# Properties predicted by machine learning for possibly hypothetical materials (not first-principles results)

We ran ML-DFT-r2SCAN on ordered La3Mg1.5Zn0.5 [P21/m, no. 11] and found that its predicted band gap is 0.0 eV.

We ran ML-DFT-r2SCAN on S as a dilute alloying solute in β-Co and found that its heat of solution from its element is 0.7 eV.